Crystal  Symmetry  System  Method  Remark  Result
NbGaSr2O6  P21/c  -  ML-DFT-r2SCAN  without LO-TO splitting  highest optical phonon frequency at Γ 835 cm-1
Gd2S3O10  C2/c  (310) surface  ML-DFT-r2SCAN  -  E_vac − E_VBM 7.06 eV
non-crystalline Si0.48Y0.41La0.11O1.12N0.41  -  -  ML-DFT-r2SCAN  a learned potential made the glass  predicted E_gap (incl. tail states) 3.45 eV
Fe(110) on YAlO3(001)  -  -  ML-r2SCAN+rVV10  this method failed a lab check  separation work 1.88 J/m²
Au(100)/GdNbO4(010) junction  -  -  ML-r2SCAN+rVV10  this method failed a lab check  ideal work of separation (W_sep) 0.61 J/m²
Pt3Cd on amorphous ZrO2  -  -  ML-DFT-r2SCAN  a learned potential made the glass  work of separation W_sep without relaxation 1.31 J/m²
P63/mmc V2AlC(0001) on R-3m Sb2Te3(0001)  -  -  ML-r2SCAN+rVV10  this method failed a lab check  ideal work of separation (W_sep) 2.32 J/m²
W(110) on LaInO3(100)  -  -  ML-r2SCAN+rVV10 with HSE06 band edges  -  E_c − E_F at the interface 0.82 eV
Ga6MnLa2  Fm-3m  -  ML-DFT-r2SCAN  -  predicted energy gap 0.00 eV
non-crystalline Al0.46Ta0.32Si0.22O0.77N0.77  -  -  ML-r2SCAN+rVV10  a learned potential made the glass  formation energy E_f -2.12 eV atom⁻¹
amorphous La69Ni22Al9 oxide  -  -  ML-r2SCAN+rVV10  a learned potential made the glass  Young's modulus E 82 GPa
Cr3Ta2Si  Pnnm  -  ML-DFT-r2SCAN  -  bulk modulus 256 GPa
Sr6Mn3Co9Cu4O32  P1  -  ML-r2SCAN+U  -  electron effective mass m* 11.1 m_0
ZnRa3B2TeO10  C2/m  -  ML-DFT-r2SCAN  -  electron effective mass m* 0.52 m_0
LaTm3Te6  P21/m  -  ML-DFT-r2SCAN  -  static k value 17.4
Ag7Cu12Ga14Be3  C222  -  ML-DFT-r2SCAN  -  shear modulus G 45.5 GPa
Ti3GeC  Pm-3m  (210) surface  ML-DFT-r2SCAN  -  surface energy per unit area 2.01 J/m²
Y14Mg7In3Se25  F-43m  (110) surface  ML-DFT-r2SCAN  -  work function φ 3.49 eV
PdSn on α-Ga2O3(0001)  -  -  ML-r2SCAN with HSE06 band edges  this method failed a lab check  E_c − E_F at the interface 1.53 eV
Hg0.5Zn0.5S0.375Se0.625/GaAs0.3125P0.1875Sb0.5 interface, strained to InP (001)  -  -  ML-HSE06 with spin–orbit coupling  this method failed a lab check  E_v(Hg0.5Zn0.5S0.375Se0.625) - E_v(GaAs0.3125P0.1875Sb0.5) -0.90 eV
C17H13FO2  P-1  point defect v_F  ML-r2SCAN+rVV10 with HSE06 band edges  further charges may be stable  (−/0) charge transition level above the VBM 3.44 eV
GaMg6Si  Amm2  (031) surface  ML-RPBE  -  DFT-RPBE CO adsorption energy -0.51 eV
K0.5Na0.5TaO3/CaHfO3 on Ba0.5Ca0.5Hf0.75Ge0.25O3(001)  -  -  an ML model of a dielectric-dependent hybrid with spin–orbit coupling  this method failed a lab check  E_c(CaHfO3) - E_c(K0.5Na0.5TaO3) 2.53 eV
Cd0.5625Hg0.4375S/Ga0.625Al0.375Sb interface, strained to InP (001)  -  -  ML-HSE06 with spin–orbit coupling  this method failed a lab check  E_c(Al0.375Ga0.625Sb) - E_c(Hg0.4375Cd0.5625S) 1.21 eV
SiCu2  Pmn21  (110) surface  ML-DFT-r2SCAN  -  surface energy per unit area 1.02 J/m²
BiW2ZrO  P4/mmm  -  ML-DFT-r2SCAN  -  formation energy -0.63 eV atom⁻¹
CuSbS2(100) on a ZnO(11-20) substrate  -  -  ML-r2SCAN+rVV10 with HSE06 band edges  -  E_v(CuSbS2) - E_v(ZnO) 1.69 eV
Ag2VNbS6  P-1  (01-1) surface, from the bulk band edges  ML-DFT-r2SCAN  -  E_vac − E_VBM 5.82 eV
Mg3Ga3Ag8PdAu12  Cmcm  -  ML-DFT-r2SCAN  -  shear modulus G 25.7 GPa
InMg5As  P4/mmm  -  ML-r2SCAN+rVV10  -  predicted energy gap 0.00 eV
TaRh3 on AlN(000-1)  -  -  ML-DFT-r2SCAN  -  interfacial energy γ 2.37 J/m²
Mn2Au(001)/Fe2B(001) junction  -  -  ML-r2SCAN+rVV10  this method failed a lab check  ideal work of separation (W_sep) 4.10 J/m²